# Neural-network predictions for possibly hypothetical materials

compound, symmetry, theory, surface energy [J/m²]
Sr₃Cd₃Ga₈ (123), Immm, ML-r²SCAN, 0.74
Ag₂CdSiTe₂Se₂ (010), P1, ML-r²SCAN+rVV10, 0.41